Machine-learning estimates, not calculations

compound  symmetry  case  functional  remark  (0/-) acceptor level below the conduction band [eV]
ordered Hf₀.₅Zr₀.₅O₂  Pc, No. 7  defect pair of an oxygen-site vacancy and a substitutional tungsten impurity at the hafnium site, modeled as an ordered alloy  estimated HSE06  shallow levels aren't counted  1.14